| formula | functional | dens. [g/cm^3] |
|---|---|---|
| a-Si$_{0.49}$Mg$_{0.39}$Y$_{0.07}$Al$_{0.05}$O$_{1.55}$ | an ML model of a learned potential | 2.80 |
| a-Ge$_{27}$S$_{56}$Sb$_{17}$ | an ML model of a learned potential | 3.56 |